Neural-network predictions for real and hypothetical materials

ML-r2SCAN with HSE06 band edges gives the interface between TiRe and zinc oxide (10$\bar{1}$0) (remark: this method failed a lab check) an electron barrier of -0.2 eV. ML-r2SCAN with HSE06 band edges predicts that the interface between SrVO$_3$ and 4H-SiC(000$\bar{1}$) (remark: this method failed a lab check) has an electron barrier of 2.5 eV. ML-r2SCAN with HSE06 band edges predicts that the interface between MgAg and O-terminated diamond(100) (remark: this method failed a lab check) has an electron barrier of 4.0 eV. ML-r2SCAN with HSE06 band edges gives the interface between nickel monoboride and zinc telluride (001) (remark: this method failed a lab check) an electron barrier of 1.2 eV. ML-r2SCAN with HSE06 band edges gives the interface between ZrZn$_2$ and beryllium telluride (110) (remark: this method failed a lab check) an electron barrier of 1.6 eV. ML-r2SCAN with HSE06 band edges predicts that the interface between beryllium and diamond(111) (remark: this method failed a lab check) has an electron barrier of 4.5 eV. ML-r2SCAN with HSE06 band edges predicts that the interface between TiPdGe and gallium nitride (000$\bar{1}$) (remark: this method failed a lab check) has an electron barrier of 0.8 eV. ML-r2SCAN with HSE06 band edges gives the interface between Pd$_3$Sn and zinc oxide (10$\bar{1}$0) (remark: this method failed a lab check) an electron barrier of 0.2 eV. ML-r2SCAN with HSE06 band edges gives the interface between Cr$_3$Ga and c-BN(001) (remark: this method failed a lab check) an electron barrier of 3.2 eV. ML-r2SCAN with HSE06 band edges predicts that V2AlC on F-terminated diamond(001) (remark: this method failed a lab check) has an electron barrier of 1.3 eV. ML-r2SCAN with HSE06 band edges gives MoSi2 on β-Ga2O3(010) (remark: this method failed a lab check) an electron barrier of 0.4 eV. ML-r2SCAN with HSE06 band edges gives the interface between Nb$_3$Sb and AlGaN$_2$(0001) (remark: this method failed a lab check) an electron barrier of 1.4 eV. ML-r2SCAN with HSE06 band edges gives the interface between ZrCo$_2$ and SiGe(100) (remark: this method failed a lab check) an electron barrier of 0.5 eV. ML-r2SCAN with HSE06 band edges gives the interface between HfW$_2$ and F-terminated diamond(110) (remark: this method failed a lab check) an electron barrier of 1.1 eV. ML-r2SCAN with HSE06 band edges predicts that the interface between vanadium nitride and SiGe(110) (remark: this method failed a lab check) has an electron barrier of 0.8 eV. ML-r2SCAN with HSE06 band edges predicts that the interface between YRh$_2$ and gallium antimonide (100) (remark: this method failed a lab check) has an electron barrier of 0.2 eV. ML-r2SCAN with HSE06 band edges predicts that the interface between ScPd$_2$Ga and silicon(111) (remark: this method failed a lab check) has an electron barrier of 0.4 eV. ML-r2SCAN with HSE06 band edges predicts that the interface between C$_{49}$-TiSi$_2$ and zinc oxide (0001) (remark: this method failed a lab check) has an electron barrier of -0.8 eV. ML-r2SCAN with HSE06 band edges gives the interface between MgPd and zinc telluride (001) (remark: this method failed a lab check) an electron barrier of 1.0 eV. ML-r2SCAN with HSE06 band edges predicts that the interface between TaRu and 6H-SiC(000$\bar{1}$) (remark: this method failed a lab check) has an electron barrier of 1.0 eV. ML-r2SCAN with HSE06 band edges gives the interface between ScPd$_2$Ga and germanium(100) (remark: this method failed a lab check) an electron barrier of 0.4 eV. ML-r2SCAN with HSE06 band edges gives Ni4B3 on AlSb(001) (remark: this method failed a lab check) an electron barrier of 0.9 eV. ML-r2SCAN with HSE06 band edges predicts that the interface between ScRh and gallium nitride (0001) (remark: this method failed a lab check) has an electron barrier of 0.7 eV. ML-r2SCAN with HSE06 band edges gives the interface between VNi$_2$Ga and zinc telluride (001) (remark: this method failed a lab check) an electron barrier of 1.2 eV. ML-r2SCAN with HSE06 band edges gives the interface between titanium silicon carbide and diamond(111) (remark: this method failed a lab check) an electron barrier of 4.4 eV. ML-r2SCAN with HSE06 band edges gives the interface between ScAg and β-Ga$_2$O$_3$(100) (remark: this method failed a lab check) an electron barrier of 0.0 eV. ML-r2SCAN with HSE06 band edges gives the interface between scandium monoselenide and 3C-SiC(110) (remark: this method failed a lab check) an electron barrier of 0.8 eV. ML-r2SCAN with HSE06 band edges gives HfGe2 on GaP(001) (remark: this method failed a lab check) an electron barrier of 1.1 eV. ML-r2SCAN with HSE06 band edges predicts that the interface between ZrIr$_2$ and InGaAs$_2$(001) (remark: this method failed a lab check) has an electron barrier of -0.1 eV. ML-r2SCAN with HSE06 band edges predicts that the interface between ScGa and AlGaN$_2$(10$\bar{1}$0) (remark: this method failed a lab check) has an electron barrier of 1.7 eV. ML-r2SCAN with HSE06 band edges gives PtAl2 on AlGaN2(10-10) (remark: this method failed a lab check) an electron barrier of 1.9 eV.